Estimated by a model fitted to DFT

orthorhombic ZrGe2(021)/cubic YB6(110) interface; ML-estimated r2SCAN+rVV10; work of separation: 2.1 J/m^2